Estimates from a network trained on simulations for possibly hypothetical materials (not calculations)

When a W (110) coating on NaCl (110) is calculated with ML-r²SCAN+rVV10 (remark: this method failed a lab check), the work of separation (WoS) is 0.63 J m⁻².